Estimated by a model fitted to DFT

formula  symmetry  case  functional  remark  result
zinc(II) oxide  -  defect pair of substitutional carbon on the zinc site and substitutional silicon on the zinc site  ML-estimated HSE06  shallow levels aren't counted  charge-state transition level (2+/+) referenced to the VBM 2.32 eV
4H-silicon carbide  -  defect pair of substitutional fluorine on the carbon site and interstitial iron  surrogate HSE06  shallow levels aren't counted  charge-state transition level (+/0) referenced to the VBM 2.3 eV
beta-silicon nitride  -  defect pair of substitutional magnesium on the silicon site and a nitrogen-on-silicon antisite  ML-estimated HSE06  shallow levels aren't counted  charge-state transition level (3−/4−) referenced to the VBM 4.58 eV
theta-Al2O3  C2/m  Ge on Al's site next to Si on Al's site  surrogate HSE06  shallow levels aren't counted  charge-state transition level (2+/0) referenced to the VBM 4.57 eV